Values estimated by a neural network for known or invented materials:

formula; method; remark; unrelaxed work of separation [J/m²]
amorphous HfO2 with a Hf3Si overlayer; ML-DFT-r2SCAN; a learned potential made the glass; 3.50
crystalline TaTiOs2 on amorphous HfO2 with 2 O/nm² between them; ML-DFT-r2SCAN; a learned potential made the glass; 3.72
amorphous HfO2 with a crystalline HfWC2 overlayer, interfacial oxygen 4.5 nm⁻²; ML-DFT-r2SCAN; a learned potential made the glass; 3.34
amorphous SiO2 with a NiCu overlayer; ML-DFT-r2SCAN; a learned potential made the glass; 0.52
amorphous Al2O3 with a crystalline Sc3Zr overlayer, interfacial oxygen 2 nm⁻²; ML-DFT-r2SCAN; a learned potential made the glass; 4.16
amorphous HfO2 with a Zr3Al overlayer; ML-DFT-r2SCAN; a learned potential made the glass; 3.33
VW on amorphous HfO2 with 4.5 O/nm² between them; ML-DFT-r2SCAN; a learned potential made the glass; 3.41
amorphous Al2O3 with a La3Mg overlayer; ML-DFT-r2SCAN; a learned potential made the glass; 2.93